Estimated by a model fitted to DFT

Crystal; Functional; Remark; Work of separation [J/m^2]
cubic YPt3(100)/orthorhombic Cu2GeTe3(010); ML-estimated r²SCAN+rVV10; -; 2.24
Fm-3m Ag(110) on Cmcm YGe(001); ML-estimated r²SCAN+rVV10; -; 1.96
tetragonal Sn(100)/cubic Ag(111); ML-estimated r²SCAN+rVV10; -; 1.53
cubic Mo3Si(100)/tetragonal Ca2ZnN2(001); ML-estimated r²SCAN+rVV10; this method failed a lab check: work of separation; 2.47
monoclinic ZnWO4(110)/orthorhombic SrZnO2(001); ML-estimated r²SCAN+rVV10; -; 2.07
hexagonal LaZn5(0001)/tetragonal Mn2Au(110); ML-estimated r²SCAN+rVV10; -; 2.7
cubic ZrIr3(100)/orthorhombic InGaN2(110) [wurtzite (10-10)]; ML-estimated r²SCAN+rVV10; this method failed a lab check: work of separation; 2.98
Fm-3m Cs2PtCl6(100) on I-42d SiO2(110); ML-estimated r²SCAN+rVV10; -; 0.8